Approximate values: calculated results with some random noise added.

Going by approximate r2SCAN, the E(dopant in In0.5Ga0.5P) − E(dopant in GaAs) for Fe in place of Ga or In at the interface of In0.5Ga0.5P on GaAs(001) (1.56×10¹⁴ per cm²) should be -0.2 eV.
Going by approximate r2SCAN, the migration barrier along [0 0 1] for Ga hopping between interstitial positions in zircon-type ZrSiO4 (charge state +1) should be about 0.7 eV.
Estimated valence band lineup (Mo0.75W0.25Te2 measured from WSSe) for a bilayer with WSSe on top of Mo0.75W0.25Te2 (remark: this method failed a lab check: barrier for holes) (approximate r2SCAN+rVV10 with HSE06 band edges): about -0.2 eV.
If approximate r2SCAN is used for Mn substituting for Al or Ga at the AlN/GaN(0001) interface (2.85×10¹⁴ per cm²) (remark: a nearly equal site gives another shift), the resulting E_rel (Al site, AlN interior, main interface site = 0) is -0.05 eV.
With approximate r2SCAN, the segregation energy from bulk Ge for Bi in place of Ge or Si at the interface of Ge on Si(001) (1.69×10¹⁴ per cm²) is 0.0 eV.
With the approximate r2SCAN+rVV10 with HSE06 band edges functional, the conduction band lineup (BAs measured from Ge) for boron arsenide (111)B deposited on germanium(111) works out to about 0.68 eV.
For interstitial H next to interstitial H in 4H-SiC (P63mc), the pair binding energy for (H_i–H_i)^{+2} formed from H_i^{+1} + H_i^{+1} (isolated defects minus complex) expected from approximate HSE06 is about 0.04 eV.
Estimated energy of the highest-lying transition state in which the impurity atom moves for Mg migration by the vacancy mechanism in La2O3 (P-3m1, hexagonal, on La's site, paired with a vacancy of La, charge -4) (remark: The guest and the vacancy have formal charges of one sign, so they may repel, and be kept together only by the definition) (approximate r2SCAN): about 0.53 eV.
